{"formula": "amorphous Ga14Si18Te68", "xc": "ML-r2SCAN+rVV10", "remark": "a learned potential made the glass", "formation energy [eV/atom]": -0.07}